formula  space group  theory  remark  minimum phonon thermal conductivity [W m⁻¹ K⁻¹]
hexagonal CaAg2Ga3  P6/mmm  ML-DFT (r2SCAN)  probably metallic, and in good metals electrons carry most of the heat  0.718
cubic CaYAuTi  F-43m  ML-DFT (r2SCAN)  probably metallic, and in good metals electrons carry most of the heat  0.537
cubic PtCoTlGa  F-43m  ML-DFT (r2SCAN)  probably metallic, and in good metals electrons carry most of the heat  0.553
hexagonal Y6WSe2  P-62m  ML-r2SCAN+rVV10  probably metallic, and in good metals electrons carry most of the heat  0.580